Neural-network predictions for real and hypothetical materials (not calculations)

Formula & Space group & Functional & Fraction of incident sunlight absorbed by an opaque specimen [%] \\
\hline
Zr5Bi3O & P63/mcm & ML-r2SCAN & 45 \\
HfMgSi & P-62m & ML-r2SCAN & 46 \\
Sr2Pd6Y3 & P-62m & ML-r2SCAN & 46 \\
WCu5Al4 & P4/mmm & ML-r2SCAN & 35 \\